Ba22MgNaO47 [Pm] / ML-r²SCAN / estimated energy gap 0.2 eV